These calculated values have been blurred a little, so none is exact

approximate HSE06 run on molybdenite (MoS2) in #194, vacancy–Re defect pair (VMo–ReMo) finished: charge-state transition level (0/-) referenced to the VBM = 0.21 eV
approximate HSE06 run on quartz-type GeO2, vacancy–N defect pair (VO–NO) (remark: N_O–v_O(0) has rearranged away from the named sites; N_O–v_O(-1) has rearranged away from the named sites) finished: charge-state transition level (0/-) referenced to the VBM = 3.73 eV
approximate HSE06 run on wurtzite AlN in P63mc, Si on Al's site next to Y on Al's site finished: charge-state transition level (+/0) referenced to the VBM = 4.96 eV
approximate HSE06 run on alpha-quartz O2Si, C–As defect pair (CO–AsSi) (remark: As_Si–C_O(+4) may not be converged; As_Si–C_O can rearrange into a lower defect; the host may rearrange around As_Si–C_O(+2); the host may rearrange around As_Si–C_O(+4)) finished: charge-state transition level (4+/2+) referenced to the VBM = 0.72 eV
approximate HSE06 run on monoclinic HfO4Zr in #7, Ta–N defect pair (TaHf–NO), ordered alloy structure finished: charge-state transition level (3+/2+) referenced to the VBM = 1.58 eV
approximate HSE06 run on α-Al2O3 in #167, La–C defect pair (LaAl–CO) finished: charge-state transition level (0/-) referenced to the VBM = 4.55 eV
approximate HSE06 run on diamond-cubic Ge in Fd-3m, S on Ge's site next to Sn on Ge's site finished: charge-state transition level (+/0) referenced to the VBM = 0.52 eV
approximate HSE06 run on monoclinic Ga2O3, Zn–Mg defect pair (ZnGa–MgGa) (remark: the host may rearrange around Mg_Ga–Zn_Ga(+1)) finished: charge-state transition level (+/0) referenced to the VBM = 0.91 eV
approximate HSE06 run on beta-N4Si3, vacancy–Si defect pair (VN–SiN) finished: charge-state transition level (0/2-) referenced to the VBM = 3.21 eV
approximate HSE06 run on Si2N2O in Cmc21, N on O's site next to a vacancy of O finished: charge-state transition level (0/-) referenced to the VBM = 2.31 eV
approximate HSE06 run on 2H-Se2W, Re–P defect pair (ReW–PSe) (remark: at or just beyond a band edge in HSE06) finished: charge-state transition level (0/-) referenced to the VBM = 1.73 eV
approximate HSE06 run on polar orthorhombic HfO2 in #29, Si–C defect pair (SiHf–CO) (remark: the host may rearrange around C_O–Si_Hf(+6); C_O–Si_Hf(+6) may not be converged) finished: charge-state transition level (6+/4+) referenced to the VBM = 2.01 eV
approximate HSE06 run on hexagonal GaN, H–Sn defect pair (H_{i}–Sn_{Ga}) finished: charge-state transition level (2+/0) referenced to the VBM = 1.39 eV